Machine-learning estimates, not calculations

| Compound | Theory | Remark | W_sep [J/m²] |
|---|---|---|---|
| tetragonal V₈N(110)/tetragonal TiAlN₂(110) [rock salt (100)] stack | ML-predicted r²SCAN+rVV10 | - | 3.9 |
| tetragonal Li₂CN₂(101)/monoclinic La₂SiO₅(101̄) stack | ML-predicted r²SCAN+rVV10 | - | 0.9 |
| Fm-3m Pt(100) on P41212 MgAs4(101) | ML-predicted r²SCAN+rVV10 | this method failed a lab check: work of separation | 2.7 |
| Ni(111) coating on molybdenum disilicide-structured MoSi₂(101) | ML-predicted r²SCAN+rVV10 | this method has passed no lab check, and failed one on pairs that react | 4.5 |